Estimated by a model fitted to DFT

CoAl(110) on an Y₂SiO₅(1̄11) (X2 oxyorthosilicate type) substrate by ML-predicted r2SCAN+rVV10 (remark: this method failed a lab check: a work of adhesion's change between two substrates) → work of separation 1.12 J/m2